Surrogate-model predictions

When I4/mcm Zr2Si(211) on Pm-3m TbHg(110) is calculated with surrogate r2SCAN+rVV10, the interface separation energy is 2.5 J/m2.
When orthorhombic Pd<sub>2</sub>B(101) deposited on hexagonal Sc<sub>5</sub>Si<sub>3</sub>(10-10) is calculated with surrogate r2SCAN+rVV10, the interface separation energy is 3.4 J/m2.
We ran surrogate r2SCAN+rVV10 on P42/mnm RuO2(100) on Im-3m Nb(110) and found that its interface separation energy is 4.91 J/m2.
When cubic YH<sub>2</sub>(110) deposited on tetragonal Nb<sub>3</sub>B<sub>2</sub>(110) is calculated with surrogate r2SCAN+rVV10, the interface separation energy is 2.49 J/m2.
When trigonal Ti<sub>2</sub>O(10-10) deposited on monoclinic AlGa<sub>3</sub>N<sub>4</sub>(010) [wurtzite (11-20)] is calculated with surrogate r2SCAN+rVV10 (remark: this method failed a lab check: work of separation), the interface separation energy is 3.48 J/m2.
We ran surrogate r2SCAN+rVV10 on I-42d ZnGeAs2(101) on I4/mmm Sr2ZnN2(110) and found that its interface separation energy is 0.94 J/m2.
When hexagonal Ti<sub>2</sub>AlC(0001) deposited on antifluorite K<sub>2</sub>S(110) is calculated with surrogate r2SCAN+rVV10 (remark: this method failed a lab check: work of separation), the interface separation energy is 1.25 J/m2.
When hexagonal YGa<sub>2</sub>(0001) deposited on hexagonal Co(0001) is calculated with surrogate r2SCAN+rVV10, the interface separation energy is 3.18 J/m2.